{"formula": "C12H24Lu2F8Na5NdO21", "sg": "R32", "xc": "ML-r2SCAN+rVV10", "effective mass of electrons [m_e]": 7.3}
{"formula": "NbVFe2O8", "sg": "P21/c", "xc": "ML-r2SCAN+U", "effective mass of electrons [m_e]": 8.1}
{"formula": "C15H10Br4N2", "sg": "P-1", "xc": "ML-r2SCAN+rVV10", "effective mass of electrons [m_e]": 5.6}
{"formula": "Ga4Ti5O16", "sg": "Pnma", "xc": "ML-r²SCAN", "effective mass of electrons [m_e]": 3.5}
{"formula": "LiCdPS4", "sg": "I-4", "xc": "ML-r²SCAN", "effective mass of electrons [m_e]": 1.32}
{"formula": "KInW2O8", "sg": "P61", "xc": "ML-r²SCAN", "effective mass of electrons [m_e]": 6.2}
{"formula": "Cs2NiH4", "sg": "P42/mnm", "xc": "ML-r²SCAN", "effective mass of electrons [m_e]": 1.46}
{"formula": "Si2Ge4B6O21", "sg": "P1", "xc": "ML-r²SCAN", "effective mass of electrons [m_e]": 0.67}
{"formula": "Na2SiO2(OH)2·5H2O", "sg": "P21", "xc": "ML-r2SCAN+rVV10", "effective mass of electrons [m_e]": 0.52}
{"formula": "CrB2H12C13O11", "sg": "P63", "xc": "ML-r²SCAN", "effective mass of electrons [m_e]": 17.3}
{"formula": "NaLiSn2Br6", "sg": "R3", "xc": "ML-r2SCAN+rVV10", "effective mass of electrons [m_e]": 1.11}
{"formula": "SrAg2RuCl8", "sg": "P-1", "xc": "ML-r2SCAN+rVV10", "effective mass of electrons [m_e]": 9.2}
{"formula": "CdCaP2O7", "sg": "C2", "xc": "ML-r²SCAN", "effective mass of electrons [m_e]": 0.51}
{"formula": "K3Al2(PO4)3", "sg": "Pna21", "xc": "ML-r²SCAN", "effective mass of electrons [m_e]": 0.54}
{"formula": "Ag2ThF6", "sg": "I222", "xc": "ML-r²SCAN", "effective mass of electrons [m_e]": 0.62}
{"formula": "Tl2PbCl2", "sg": "Cmcm", "xc": "ML-r2SCAN+rVV10", "effective mass of electrons [m_e]": 0.28}
{"formula": "CsLiZrS3", "sg": "Cmcm", "xc": "ML-r2SCAN+rVV10", "effective mass of electrons [m_e]": 0.71}
{"formula": "Cs3ScNb2O8", "sg": "P-3m1", "xc": "ML-r²SCAN", "effective mass of electrons [m_e]": 1.28}
{"formula": "ZnSb2O3Br2", "sg": "P-1", "xc": "ML-r2SCAN+rVV10", "effective mass of electrons [m_e]": 0.80}
{"formula": "CaSr2F6", "sg": "P-1", "xc": "ML-r2SCAN+rVV10", "effective mass of electrons [m_e]": 0.59}
{"formula": "Be3H5Cl3MnN2", "sg": "C2/c", "xc": "ML-r2SCAN+rVV10", "effective mass of electrons [m_e]": 3.3}
{"formula": "CoRh2TiO6", "sg": "R3", "xc": "ML-r2SCAN+U", "effective mass of electrons [m_e]": 2.46}
{"formula": "C22H36Cl4O8", "sg": "P-1", "xc": "ML-r2SCAN+rVV10", "effective mass of electrons [m_e]": 9.0}
{"formula": "Cs2PdCl2Br4", "sg": "I4/mmm", "xc": "ML-r2SCAN+rVV10", "effective mass of electrons [m_e]": 0.44}
{"formula": "C6H10ClNO", "sg": "C2/c", "xc": "ML-r2SCAN+rVV10", "effective mass of electrons [m_e]": 5.0}
{"formula": "GdFe3O6", "sg": "Pnma", "xc": "ML-r²SCAN", "effective mass of electrons [m_e]": 5.0}
{"formula": "N18H6Cl10", "sg": "P-1", "xc": "ML-r2SCAN+rVV10", "effective mass of electrons [m_e]": 7.3}
{"formula": "K3CaScP4S2O20", "sg": "Pm", "xc": "ML-r²SCAN", "effective mass of electrons [m_e]": 13.3}
{"formula": "CsSO2I", "sg": "P-421m", "xc": "ML-r2SCAN+rVV10", "effective mass of electrons [m_e]": 1.36}
{"formula": "CsRbAlTlF6", "sg": "P1", "xc": "ML-r²SCAN", "effective mass of electrons [m_e]": 1.21}
{"formula": "K3Ga(PO4)2", "sg": "P-3m1", "xc": "ML-r2SCAN+U", "effective mass of electrons [m_e]": 0.49}
{"formula": "YBiGa2O6", "sg": "Cmc21", "xc": "ML-r2SCAN, without spin-orbit coupling, over all directions", "effective mass of electrons [m_e]": 0.90}